ML-DFT-r2SCAN predicts that amorphous SiO2/HfO2 with an oxide layer of 75% Mo and 25% Ca (remark: a learned potential made the glass; this method failed a lab check; the HfO2 is largely crystalline) has a threshold voltage shift of -0.419 V.

ML-DFT-r2SCAN predicts that the amorphous SiO2/HfO2 interface modified by an oxide layer of 50 at.% Ca and 50 at.% Lu on a cation basis (remark: a learned potential made the glass; this method failed a lab check; the HfO2 is largely crystalline) has a threshold voltage shift of -0.593 V.

ML-DFT-r2SCAN gives the amorphous SiO2/HfO2 interface modified by an oxide layer of 50 at.% Ca and 50 at.% In on a cation basis (remark: a learned potential made the glass; this method failed a lab check; the HfO2 is largely crystalline) a threshold voltage shift of -0.582 V.

ML-DFT-r2SCAN gives amorphous SiO2/HfO2 with an oxide layer of 50% Sr and 50% V (remark: a learned potential made the glass; this method failed a lab check; the HfO2 is largely crystalline) a threshold voltage shift of -0.622 V.

ML-DFT-r2SCAN predicts that the amorphous SiO2/HfO2 interface modified by an oxide layer of 75 at.% Sn and 25 at.% B on a cation basis (remark: a learned potential made the glass; this method failed a lab check; the HfO2 is largely crystalline) has a threshold voltage shift of -0.041 V.

ML-DFT-r2SCAN predicts that the amorphous SiO2/HfO2 interface modified by an oxide layer of 50 at.% Ge and 50 at.% W on a cation basis (remark: a learned potential made the glass; this method failed a lab check; the HfO2 is largely crystalline) has a threshold voltage shift of -0.198 V.

ML-DFT-r2SCAN gives SiO2/HfO2 (amorphous, oxide dipole layer with Gd/Sc = 50/50, Gd + Sc dose: 3.6×10¹⁴ atoms/cm²) (remark: a learned potential made the glass; this method failed a lab check; the HfO2 is largely crystalline) a threshold voltage shift of -0.297 V.

ML-DFT-r2SCAN gives the amorphous SiO2/HfO2 interface modified by an oxide layer of 75 at.% La and 25 at.% Lu on a cation basis (remark: a learned potential made the glass; this method failed a lab check; the HfO2 is largely crystalline) a threshold voltage shift of -0.544 V.

ML-DFT-r2SCAN predicts that the amorphous SiO2/HfO2 interface modified by an oxide layer of 75 at.% Sc and 25 at.% Lu on a cation basis (remark: a learned potential made the glass; this method failed a lab check; the HfO2 is largely crystalline) has a threshold voltage shift of -0.145 V.

ML-DFT-r2SCAN predicts that SiO2/HfO2 (amorphous, oxide dipole layer with Ge/Tl = 50/50, Ge + Tl dose: 10.9×10¹⁴ atoms/cm²) (remark: a learned potential made the glass; this method failed a lab check; the HfO2 is largely crystalline) has a threshold voltage shift of -0.807 V.

ML-DFT-r2SCAN predicts that a-SiO2/a-HfO2 (Ta oxide layer, 3.6×10¹⁴ cations cm⁻²) (remark: a learned potential made the glass; this method failed a lab check; the HfO2 is largely crystalline) has a threshold voltage shift of -0.220 V.

ML-DFT-r2SCAN predicts that the amorphous SiO2/HfO2 interface modified by an oxide layer of 50 at.% Ba and 50 at.% W on a cation basis (remark: a learned potential made the glass; this method failed a lab check; the HfO2 is largely crystalline) has a threshold voltage shift of -0.815 V.

ML-DFT-r2SCAN gives the amorphous SiO2/HfO2 interface modified by an oxide layer of 75 at.% La and 25 at.% Pm on a cation basis (remark: a learned potential made the glass; this method failed a lab check; the HfO2 is largely crystalline) a threshold voltage shift of -0.626 V.

ML-DFT-r2SCAN predicts that the amorphous SiO2/HfO2 interface modified by an oxide layer of 50 at.% Ga and 50 at.% P on a cation basis (remark: a learned potential made the glass; this method failed a lab check; the HfO2 is largely crystalline) has a threshold voltage shift of -0.155 V.

ML-DFT-r2SCAN predicts that amorphous SiO2/HfO2 with an oxide layer of 75% Th and 25% Mo (remark: a learned potential made the glass; this method failed a lab check; the HfO2 is largely crystalline) has a threshold voltage shift of -0.314 V.

ML-DFT-r2SCAN gives the amorphous SiO2/HfO2 interface modified by an oxide layer of 75 at.% In and 25 at.% B on a cation basis (remark: a learned potential made the glass; this method failed a lab check; the HfO2 is largely crystalline) a threshold voltage shift of -0.133 V.